Machine-learning estimates, not calculations

orthorhombic HfO2 (hafnium(IV) oxide) in Pca2_1, No. 29, titanium dopant on a hafnium site neighboring a tellurium dopant on an oxygen site by estimated HSE06 (remark: shallow levels aren't counted) → (0/2+) level's depth below the conduction band minimum 4.05 eV